Estimated by a model fitted to DFT

At the estimated r2SCAN+rVV10 level, ScPt3 (100) covered by BaPd (010) shows a work of separation of 2.07 J/m².

According to estimated r2SCAN+rVV10, VIr3 (100) covered by TmIn3 (110) has a work of separation of 3.68 J/m².

According to estimated r2SCAN+rVV10, CuInS2 (103) covered by ScAl3 (111) (remark: this method failed a lab check: work of separation) has a work of separation of 1.63 J/m².

At the estimated r2SCAN+rVV10 level, Ti3AlN (100) covered by Mo3Ga (110) shows a work of separation of 3.72 J/m².

According to estimated r2SCAN+rVV10, Im-3m Na(110) on F-43m AlAs(110) (remark: this method failed a lab check: work of separation) has a work of separation of 0.89 J/m².

At the estimated r2SCAN+rVV10 level, C2/m AlNbO4(20-1) on Pbca ZnAs(001) shows a work of separation of 0.35 J/m².

According to estimated r2SCAN+rVV10, Ag2O3 (110) covered by RbYS2 (10-14) has a work of separation of 1.98 J/m².

At the estimated r2SCAN+rVV10 level, P63/mmc Cd(10-11) on Cmc21 Sr2Nb2O7(010) (remark: this method failed a lab check: work of separation) shows a work of separation of 0.46 J/m².

At the estimated r2SCAN+rVV10 level, Cu15Si4 (110) covered by TaSi2 (10-10) shows a work of separation of 3.76 J/m².

At the estimated r2SCAN+rVV10 level, NbP (101) covered by YMg (100) shows a work of separation of 3.52 J/m².

At the estimated r2SCAN+rVV10 level, Lu2Si2O7 (110) covered by YOF (0001) shows a work of separation of 1.22 J/m².

At the estimated r2SCAN+rVV10 level, P63/mmc Ti3AlC2(0001) on P63/mmc WS2(0001) (remark: this method failed a lab check: work of separation) shows a work of separation of 2.42 J/m².